Surrogate-model predictions

| Formula | Symmetry | Case | Theory | Migration barrier [eV] |
|---|---|---|---|---|
| C | Fd-3m | O migration by the vacancy mechanism, diamond-cubic, on C's site, paired with a vacancy of C, charge -1 | ML-DFT-r2SCAN | 5.48 |
| 3C-SiC | - | iodine interstitial migration, neutral charge state | estimated DFT-r2SCAN | 1.36 |
| CoSi2 | Fm-3m | He migration by the interstitial mechanism, fluorite-type | surrogate DFT-r2SCAN | 0.28 |
| zincblende ZnS | - | tin interstitial migration, 2+ charge state | ML-predicted DFT-HSE06 | 1.03 |
| tetragonal ZrO₂ | - | cobalt interstitial migration, 3+ charge state | surrogate DFT-r2SCAN | 2.73 |
| β-Ga₂O₃ | - | silver interstitial migration, 2+ charge state | ML-estimated DFT-r2SCAN | 0.28 |
| Al2O3 | C2/m | Pt migration by the interstitial mechanism, θ-phase, charge +1 | ML-DFT-r2SCAN | 0.56 |
| rocksalt MgO | - | germanium interstitial migration, 4+ charge state | ML-DFT-HSE06 | 2.39 |
| tetragonal SnO | - | manganese interstitial migration, 2+ charge state | ML-predicted DFT-r2SCAN | 0.62 |
| orthorhombic YF₃ | - | germanium interstitial migration, neutral charge state | surrogate DFT-r2SCAN | 0.63 |
| GaP | F-43m | Y migration by the vacancy mechanism, zinc-blende, on Ga's site, paired with a vacancy of Ga, charge -3 | estimated DFT-r2SCAN | 2.31 |
| C54 TiSi₂ | - | vacancy-assisted diffusion of substitutional cadmium on silicon sites | ML-predicted DFT-r2SCAN | 1.42 |
| diamond-cubic Si | - | tungsten interstitial migration, neutral charge state | surrogate DFT-r2SCAN | 1.97 |
| rhombohedral LiTaO₃ | - | boron interstitial migration, 1- charge state | ML-estimated DFT-r2SCAN | 1.36 |
| wurtzite AlN | - | vacancy-assisted diffusion of substitutional silicon on nitrogen sites, neutral charge state | ML-estimated DFT-r2SCAN | 5 |
| polar orthorhombic HfO₂ | - | vacancy-assisted diffusion of substitutional nitrogen on oxygen sites, 1- charge state | estimated DFT-r2SCAN | 2.75 |